Approximate values from a learned model for real and hypothetical materials (not simulated directly)

Calculations on Hf/Ti site exchange in ordered Ti$_{0.875}$Hf$_{0.125}$Br in Fm$\bar{3}$m, #225 (charge: 0) with ML-r2SCAN yield an energy cost of swapping two nearby atoms of 0.73 eV. Calculations on Cs/Ti site exchange in Ti$_{2}$CsSbO$_{6}$ in P6$_{3}$, #173 (charge: 0) with ML-r2SCAN yield an energy cost of swapping two nearby atoms of 3.97 eV. Calculations on Ge/Pd site exchange in Pd$_{2}$AlGe$_{2}$ in I4/mmm, #139 (charge: 0) with ML-r2SCAN yield an energy cost of swapping two nearby atoms of 1.16 eV. Calculations on Ag and Ir on each other's sites in HfIr4Ag in F-43m (charge: 0) with ML-r2SCAN yield an energy cost of swapping two nearby atoms of 0.58 eV.